Approximate values from a learned model for real and hypothetical materials:

[ML-r²SCAN+U+rVV10] RaSnO3 (Pm-3m), (211) surface: valence band maximum below the vacuum level = 5.8 eV
[ML-r²SCAN+rVV10] K3Hf(OH)S3·H2O (P-1), (001) surface: valence band maximum below the vacuum level = 4.6 eV
[ML-r²SCAN+rVV10] monoclinic GaCa₄LiAs₄ (P2₁, No. 4), (111) surface: valence band maximum below the vacuum level = 3.8 eV
[ML-r²SCAN+U] trigonal MnCdBa₂O₄ (P3₁21, No. 152), (0001) surface: valence band maximum below the vacuum level = 3.3 eV
[ML-r²SCAN] monoclinic KVO₂(SeO₄)·H₂O (P2₁/c, No. 14), (010) surface: valence band maximum below the vacuum level = 7.2 eV
[ML-r²SCAN] rhombohedral SnMgLa₂O₆ (R-3, No. 148), (10-14) surface: valence band maximum below the vacuum level = 6.2 eV
[ML-r²SCAN] orthorhombic Zn₄BPS₄ (Pmn2₁, No. 31), (010) surface: valence band maximum below the vacuum level = 5.8 eV
[ML-r²SCAN] trigonal MoYSbO₇ (P-3, No. 147), (10-10) surface: valence band maximum below the vacuum level = 8.2 eV